compound; space group; method; predicted band-gap energy [eV]
CaY₂Cu₃Mg₃; Amm2; ML-r2SCAN meta-GGA; 0.00